Estimates, from a fitted model

Columns: ML-estimated cell parameter a [Å]; ML-estimated volume per atom [Å³]; ML-estimated bulk modulus [GPa]; ML-estimated formation enthalpy [eV atom⁻¹]; ML-estimated Young's modulus [GPa]
tetragonal SiB2As2Pd5 (P4/mbm, tetragonal) = 7.20 13.57 147 -0.33 110
I4/m Ni2CrTaO6 = 5.155 10.16 196 -2.2 240
hexagonal CuAlSc (P-62m, hexagonal) = 6.87 16.67 100 -0.49 140
tetragonal La3Al2 (P4_2/mnm, tetragonal) = 8.78 29.3 47.9 -0.42 62
cubic IrScS (P2_13, cubic) = 6.073 16.49 170 -1.3 160
cubic BiMgHo4 (F-43m, cubic) = 9.04 28.4 54 -0.47 76
tetragonal Fe2Zn2Se2SF2 (I4/mmm, tetragonal) = 3.881 16.82 61 -1.3 78
rhombohedral NbLiBa3O6 (R-3c, rhombohedral) = 9.46 15.67 84 -3.0 110
hexagonal Os2Cr2Li2Ba6O17 (P6_3/mmc, hexagonal) = 6.080 13.35 100 -2.5 120
R-3m NaGe2As2 = 4.110 23.1 39.4 -0.25 55
P63/mmc Fe2.9V0.1Ge = 5.379 12.29 138 -0.11 160
rhombohedral HgK2S2O8 (R-3m, rhombohedral) = 5.508 14.44 38.7 -1.7 43
R-3c Fe1.77Ti0.23O3 = 5.880 10.24 206 -1.9 210
rhombohedral Ag1.96Na1.04YI6 (R-3, rhombohedral) = 10.41 36.4 15.5 -1.1 18
tetragonal CdMg2Ce2 (P4/mbm, tetragonal) = 7.78 28.7 39.6 -0.22 50
Pm-3m Al3Ir = 4.432 14.97 150 -0.69 190
tetragonal Ti4La3Br (I4/mcm, tetragonal) = 7.98 25.0 54 -0.40 63
cubic Rh2SiTi (Fm-3m, cubic) = 6.112 13.57 216 -0.9 230
cubic Cu0.3In0.7Cr2Se4 (Fd-3m, cubic) = 11.22 21.5 73 -0.67 71
rhombohedral W2Sr3O9 (R-3c, rhombohedral) = 8.77 13.33 90 -2.9 110
tetragonal Ga6Na10Si3 (P4_2/mnm, tetragonal) = 8.43 23.6 31.2 -0.15 41
hexagonal Sm1.764Mn1.176Ge (P6_3/mmc, hexagonal) = 6.78 23.0 67 -0.60 90
rhombohedral CsGe0.92Pb0.08Br3 (R3m, rhombohedral) = 8.18 36.3 14.3 -1.3 19
tetragonal Ca2Cu3Se2O2 (I4/mmm, tetragonal) = 3.872 15.64 70 -1.5 90